Output of a DFT surrogate for real and hypothetical materials (not simulated directly):

Crystal	Space group	System	Method	Defect formation energy E_form of a closely spaced antisite pair [eV]
Ni3PbSe4	Cmmm	Pb–Ni antisite pair, charge: 0	ML-r2SCAN+rVV10	1.63
SnAuCu	I4/mmm	Au–Cu antisite pair, charge: 0	ML-r2SCAN	0.35
Pt2YSi2	I4/mmm	Pt–Si antisite pair, charge: 0	ML-r2SCAN	1.87
Au2Pd15Zn3Sc5La6	Ima2	Pd–Zn antisite pair, charge: 0	ML-r2SCAN	0.59
Ru3CoHo2B4	P-4m2	Co–Ru antisite pair, charge: 0	ML-r2SCAN	-0.24
Cd2Zr10Sr5Ba3O30	I4mm	Ba–Sr antisite pair, charge: 0	ML-r2SCAN	-0.21
RhIrFe6	P2_1/m	Fe–Rh antisite pair, charge: 0	ML-r2SCAN	-0.01
Li4Ta3SbPbO13	P4_1	Sb–Ta antisite pair, charge: 0	ML-r2SCAN	0.00
Cu3Si4Ni6P2	P4/mmm	Ni–Si antisite pair, charge: 0	ML-r2SCAN	1.44
TaTi2C3	C2/c	C–Ti antisite pair, charge: 0	ML-r2SCAN	13.31
GaCa2BaO4F	I4/mcm	Ba–Ca antisite pair, charge: 0	ML-r2SCAN	1.74
Ag4Pa3NbO12	R3	Nb and Pa on each other's sites, charge: 0	ML-r2SCAN	0.58
AlPd5	P-62m	Pd–Al antisite pair, charge: 0	ML-r2SCAN	0.88
AlWV6	Amm2	V–W antisite pair, charge: 0	ML-r2SCAN	-0.15
CuFeSr2P2	P-6m2	Cu–Fe antisite pair, charge: 0	ML-r2SCAN	-0.04
YPrSiO4Te	Pbcm	Pr–Te antisite pair, charge: 0	ML-r2SCAN	8.25